At the ML model of a dielectric-dependent hybrid + spin-orbit coupling level, the junction between β-AlGaO$_3$ and β-Al$_{0.75}$In$_{0.5}$Ga$_{0.75}$O$_3$ (substrate: β-Al$_{0.5}$In$_{0.25}$Ga$_{1.25}$O$_3$(010)) (remark: this method failed a lab check) shows a hole barrier from the first layer into the second of -0.04 eV. According to an ML model of a dielectric-dependent hybrid + spin-orbit coupling, the junction between β-Al$_{0.25}$In$_{0.25}$Ga$_{1.5}$O$_3$ and β-Ga$_{1.25}$Al$_{0.75}$O$_3$ (substrate: β-Al$_{0.75}$In$_{0.25}$GaO$_3$(−201)) (remark: this method failed a lab check) has a hole barrier from the first layer into the second of 0.23 eV. According to an ML model of a dielectric-dependent hybrid + spin-orbit coupling, the junction between Pb$_{0.5}$Sr$_{0.5}$SnO$_3$ and LaInO$_3$ (substrate: Ba$_{0.5}$Sr$_{0.5}$HfO$_3$(001)) (remark: this method failed a lab check) has a hole barrier from the first layer into the second of 0.27 eV. At the ML model of a dielectric-dependent hybrid + spin-orbit coupling level, the junction between PbGeO$_3$ and CaHfO$_3$ (substrate: NaSbO$_3$(001)) (remark: this method failed a lab check) shows a hole barrier from the first layer into the second of 1.00 eV. At the ML model of a dielectric-dependent hybrid + spin-orbit coupling level, the junction between Ca$_{0.5}$Pb$_{0.5}$Zr$_{0.75}$Hf$_{0.25}$O$_3$ and NaNb$_{0.5}$Ta$_{0.5}$O$_3$ (substrate: Ba$_{0.5}$Sr$_{0.5}$TiO$_3$(001)) (remark: this method failed a lab check) shows a hole barrier from the first layer into the second of 1.11 eV. According to an ML model of a dielectric-dependent hybrid + spin-orbit coupling, the junction between CaGe$_{0.5}$Ti$_{0.5}$O$_3$ and PbSnO$_3$ (substrate: LaGa$_{0.5}$Sc$_{0.5}$O$_3$(001)) (remark: this method failed a lab check) has a hole barrier from the first layer into the second of -0.73 eV. According to an ML model of a dielectric-dependent hybrid + spin-orbit coupling, β-Al0.25In0.25Ga1.5O3/β-Al0.75Ga1.25O3 on β-AlInO3(001) (remark: this method failed a lab check) has a hole barrier from the first layer into the second of 0.03 eV. At the ML model of a dielectric-dependent hybrid + spin-orbit coupling level, the junction between KTaO$_3$ and Pb$_{0.5}$Sr$_{0.5}$SnO$_3$ (substrate: LaScO$_3$(001)) (remark: this method failed a lab check) shows a hole barrier from the first layer into the second of -0.46 eV.